Calculated results with some random noise added

Task: estimate the approximate HSE06 result for the C_N-Li_Al complex in wurtzite AlN (P63mc) (remark: C_N–Li_Al can rearrange into a lower defect).
Answer: defect-pair binding energy for C_N(-1) + Li_Al(-1) → C_N–Li_Al(-2) 0.61 eV